ML estimates for known or invented materials (not calculations):

Crystal, Symmetry, Method, Result
Ba2Pd8As, Amm2, ML-r²SCAN, Drude plasma energy ħΩ_p 2.72 eV
Ca2InGa, P4/mmm, ML-r²SCAN, Drude plasma energy ħΩ_p 6.12 eV
BaCa2La3NCl, P3m1, ML-r²SCAN+rVV10, Drude plasma energy ħΩ_p 1.90 eV
LaRh2Al9, I41/amd, ML-r²SCAN, Drude plasma energy ħΩ_p 2.63 eV
intermetallic Nb5Rh6Sn, Cmmm, "ML-r²SCAN, from the Fermi surface", average Drude plasma frequency 3.92 eV
intermetallic Rh13Ga9, C2/m, ML-r²SCAN, Drude plasma energy ħΩ_p 2.63 eV
Th4Al10ZnGePt7, Cmc21, ML-r²SCAN, Drude plasma energy ħΩ_p 2.98 eV
KAlSi, Ama2, ML-r²SCAN+rVV10, Drude plasma energy ħΩ_p 0.97 eV
MnMoSb (manganese molybdenum antimonide), F-43m, ML-r²SCAN, Drude plasma energy ħΩ_p 1.89 eV
TaIn6Pt3Se16, C2/m, ML-r²SCAN+rVV10, Drude plasma energy ħΩ_p 1.13 eV
TaZrS4 (tantalum zirconium sulfide), P1, ML-r²SCAN+rVV10, Drude plasma energy ħΩ_p 2.55 eV
Ce5VZnSi4C, I-42m, ML-r²SCAN, Drude plasma energy ħΩ_p 1.08 eV
LiY2S4 (lithium yttrium sulfide), P-42m, ML-r²SCAN+rVV10, Drude plasma energy ħΩ_p 3.53 eV
CaMgAu, Pnma, ML-r²SCAN, Drude plasma energy ħΩ_p 4.47 eV
AuO2 (gold oxide), P42/mnm, ML-r²SCAN, Drude plasma energy ħΩ_p 3.89 eV
CaZrRh2, P4/mmm, ML-r²SCAN, Drude plasma energy ħΩ_p 4.33 eV
LaO (lanthanum oxide), Fm-3m, ML-r²SCAN, Drude plasma energy ħΩ_p 6.64 eV
Ca2Ag9Sn3Rh4W6, Pm, ML-r²SCAN, Drude plasma energy ħΩ_p 2.85 eV
intermetallic Ca2CoIr2, Immm, ML-r²SCAN, Drude plasma energy ħΩ_p 4.15 eV
Mn2Nb8Zn5Sb5, C2/m, ML-r²SCAN, Drude plasma energy ħΩ_p 1.82 eV
Zr2Fe3Ir, R-3m, ML-r²SCAN, Drude plasma energy ħΩ_p 3.27 eV
intermetallic AlZn9Ga4, Pnnm, ML-r²SCAN, Drude plasma energy ħΩ_p 5.97 eV
Y3Ni2Ge4 (yttrium nickel germanide), C2/m, ML-r²SCAN, Drude plasma energy ħΩ_p 3.07 eV
Co3Ge2Se2, R-3m, ML-r²SCAN, Drude plasma energy ħΩ_p 2.03 eV
MoRh2Pd, Pmmn, ML-r²SCAN, Drude plasma energy ħΩ_p 3.88 eV
Sc2TaB6, P6/mmm, ML-r²SCAN, Drude plasma energy ħΩ_p 5.17 eV
YGa4Ni3Rh3, P-3m1, ML-r²SCAN, Drude plasma energy ħΩ_p 3.83 eV
Ti5Sn2C3, R-3m, ML-r²SCAN, Drude plasma energy ħΩ_p 4.04 eV
intermetallic Ag2Zn6Al, C2/c, ML-r²SCAN, Drude plasma energy ħΩ_p 6.33 eV
TaN (tantalum nitride), P-6m2, ML-r²SCAN, Drude plasma energy ħΩ_p 1.22 eV
intermetallic IrAgAu4, P-6m2, ML-r²SCAN, Drude plasma energy ħΩ_p 5.70 eV
Sc3AuGe3, C2/m, ML-r²SCAN, Drude plasma energy ħΩ_p 2.17 eV